Surrogate-model predictions

At the ML-estimated DFT-HSE06 level, fluorine at an interstitial site complexed with a carbon dopant on a boron site in cubic boron nitride shows a complex binding energy (energy cost of separating the pair) for C$_{\mathrm{B}}^{-}$ + F$_{\mathrm{i}}^{-}$ ⇌ (C$_{\mathrm{B}}$-F$_{\mathrm{i}}$)$^{2-}$ of 0.52 eV.

At the ML-DFT-HSE06 level, nickel at an interstitial site complexed with a sulfur dopant on a carbon site in 3C-silicon carbide shows a complex binding energy (energy cost of separating the pair) for S$_{\mathrm{C}}^{2+}$ + Ni$_{\mathrm{i}}^{0}$ + e⁻ ⇌ (S$_{\mathrm{C}}$-Ni$_{\mathrm{i}}$)$^{+}$ of 0.11 eV.

According to ML-DFT-HSE06, a zinc dopant on a germanium site complexed with a titanium dopant on a germanium site in rutile germanium dioxide has a complex binding energy (energy cost of separating the pair) for neutral defects of 0.26 eV.

At the ML-DFT-HSE06 level, lithium at an interstitial site complexed with a strontium dopant on a zirconium site in m-zirconia shows a complex binding energy (energy cost of separating the pair) for Sr$_{\mathrm{Zr}}^{0}$ + Li$_{\mathrm{i}}^{+}$ ⇌ (Sr$_{\mathrm{Zr}}$-Li$_{\mathrm{i}}$)$^{+}$ of 0.34 eV.

According to estimated DFT-HSE06, a scandium dopant on a silicon site complexed with a beryllium dopant on a hafnium site in zircon-type hafnium silicate has a complex binding energy (energy cost of separating the pair) for Be$_{\mathrm{Hf}}^{2-}$ + Sc$_{\mathrm{Si}}^{-}$ ⇌ (Be$_{\mathrm{Hf}}$-Sc$_{\mathrm{Si}}$)$^{3-}$ of -0.17 eV.

At the ML-DFT-HSE06 level, a substitutional tellurium atom complexed with a substitutional silver atom in Si (silicon) shows a complex binding energy (energy cost of separating the pair) for Ag$_{\mathrm{Si}}^{0}$ + Te$_{\mathrm{Si}}^{+}$ ⇌ (Ag$_{\mathrm{Si}}$-Te$_{\mathrm{Si}}$)$^{+}$ of 1.68 eV.

At the ML-estimated DFT-HSE06 level, P on In's site next to W on In's site in bixbyite In2O3 (Ia-3) shows a complex binding energy (energy cost of separating the pair) for Fermi level at the host's own trapped hole's level of -1 eV.

According to ML-predicted DFT-HSE06, Na on Ga's site next to P on N's site in wurtzite GaN (P63mc) has a complex binding energy (energy cost of separating the pair) for Na$_{\mathrm{Ga}}^{+}$ + P$_{\mathrm{N}}^{+}$ ⇌ (Na$_{\mathrm{Ga}}$-P$_{\mathrm{N}}$)$^{2+}$ of 2.74 eV.

According to ML-estimated DFT-HSE06, Ti on Hf's site next to interstitial Fe in monoclinic HfO2 (P21/c) has a complex binding energy (energy cost of separating the pair) for Ti$_{\mathrm{Hf}}^{-}$ + Fe$_{\mathrm{i}}^{0}$ ⇌ (Ti$_{\mathrm{Hf}}$-Fe$_{\mathrm{i}}$)$^{-}$ of 0.41 eV.

According to surrogate DFT-HSE06, iron at an interstitial site complexed with a silicon dopant on an aluminum site in rhombohedral perovskite lanthanum aluminate has a complex binding energy (energy cost of separating the pair) for neutral defects of 0.2 eV.

According to ML-DFT-HSE06, O on Ce's site next to interstitial Mn in ceria (CeO2) (Fm-3m) has a complex binding energy (energy cost of separating the pair) for neutral defects of 3.09 eV.

According to ML-predicted DFT-HSE06, a zirconium dopant on an aluminum site complexed with a lanthanum dopant on an aluminum site in AlN (aluminum nitride) has a complex binding energy (energy cost of separating the pair) for La$_{\mathrm{Al}}^{0}$ + Zr$_{\mathrm{Al}}^{0}$ ⇌ (La$_{\mathrm{Al}}$-Zr$_{\mathrm{Al}}$)$^{0}$ of 0.29 eV.

At the estimated DFT-HSE06 level, a titanium dopant on a zinc site complexed with an arsenic dopant on an indium site in monoclinic InGaZnO$_{4}$ (IGZO) (P2/m) (atomically ordered alloy) shows a complex binding energy (energy cost of separating the pair) for neutral defects of 0.21 eV.

According to ML-DFT-HSE06, a phosphorus dopant on an oxygen site complexed with a fluorine dopant on an oxygen site in A-lanthanum oxide has a complex binding energy (energy cost of separating the pair) for F$_{\mathrm{O}}^{-}$ + P$_{\mathrm{O}}^{-}$ ⇌ (F$_{\mathrm{O}}$-P$_{\mathrm{O}}$)$^{2-}$ of 0.37 eV.

According to ML-predicted DFT-HSE06, Sc on C's site next to interstitial H in C (Fd-3m) has a complex binding energy (energy cost of separating the pair) for Sc$_{\mathrm{C}}^{0}$ + H$_{\mathrm{i}}^{+}$ ⇌ (Sc$_{\mathrm{C}}$-H$_{\mathrm{i}}$)$^{+}$ of 2.45 eV.

According to ML-DFT-HSE06, hydrogen at an interstitial site complexed with a ruthenium dopant on a silicon site in zinc-blende Si$_{0.5}$Ge$_{0.5}$ (atomically ordered alloy) has a complex binding energy (energy cost of separating the pair) for Ru$_{\mathrm{Si}}^{+}$ + H$_{\mathrm{i}}^{-}$ ⇌ (Ru$_{\mathrm{Si}}$-H$_{\mathrm{i}}$)$^{0}$ of 0.94 eV.

At the ML-estimated DFT-HSE06 level, a lanthanum dopant on a gallium site complexed with an indium dopant on a gallium site in GaAs (gallium arsenide) shows a complex binding energy (energy cost of separating the pair) for Fermi level at the conduction band minimum of -0.03 eV.

According to ML-estimated DFT-HSE06, a calcium dopant on a magnesium site complexed with an aluminum dopant on a magnesium site in MgO (magnesium oxide) has a complex binding energy (energy cost of separating the pair) for Al$_{\mathrm{Mg}}^{+}$ + Ca$_{\mathrm{Mg}}^{0}$ ⇌ (Al$_{\mathrm{Mg}}$-Ca$_{\mathrm{Mg}}$)$^{+}$ of 0 eV.

According to ML-predicted DFT-HSE06, silicon on the nitrogen site complexed with a selenium dopant on a nitrogen site in β-silicon nitride (P6$_{3}$/m) has a complex binding energy (energy cost of separating the pair) for Se$_{\mathrm{N}}^{-}$ + Si$_{\mathrm{N}}^{-}$ ⇌ (Se$_{\mathrm{N}}$-Si$_{\mathrm{N}}$)$^{2-}$ of 0.22 eV.

According to estimated DFT-HSE06, Lu on Zn's site next to interstitial Li in zinc-blende ZnS (F-43m) has a complex binding energy (energy cost of separating the pair) for Lu$_{\mathrm{Zn}}^{+}$ + Li$_{\mathrm{i}}^{+}$ ⇌ (Lu$_{\mathrm{Zn}}$-Li$_{\mathrm{i}}$)$^{2+}$ of -0.25 eV.

At the surrogate DFT-HSE06 level, B on Hf's site next to Sr on Hf's site in HfZrO4 (Pc) (an ordered alloy) shows a complex binding energy (energy cost of separating the pair) for neutral defects of 1.8 eV.

At the ML-DFT-HSE06 level, sodium at an interstitial site complexed with an iron dopant on a silicon site in alpha-quartz silica (P3$_{2}$21) shows a complex binding energy (energy cost of separating the pair) for neutral defects of 6.43 eV.

At the estimated DFT-HSE06 level, a tantalum dopant on a scandium site complexed with a phosphorus dopant on a scandium site in cubic scandium oxide (Ia$\bar{3}$) shows a complex binding energy (energy cost of separating the pair) for P$_{\mathrm{Sc}}^{2+}$ + Ta$_{\mathrm{Sc}}^{2+}$ ⇌ (P$_{\mathrm{Sc}}$-Ta$_{\mathrm{Sc}}$)$^{4+}$ of -0.24 eV.

At the ML-predicted DFT-HSE06 level, nitrogen at an interstitial site complexed with fluorine at an interstitial site in theta-alumina shows a complex binding energy (energy cost of separating the pair) for F$_{\mathrm{i}}^{0}$ + N$_{\mathrm{i}}^{2+}$ ⇌ (F$_{\mathrm{i}}$-N$_{\mathrm{i}}$)$^{2+}$ of 1.09 eV.